# Predictions of a model fitted to DFT for materials that may not exist (not first-principles results)

Pd₇Zn₂ in C2/m; ML-DFT (r2SCAN); resistivity times mean free path along worst axis: 16.2 ×10⁻¹⁶ Ω m²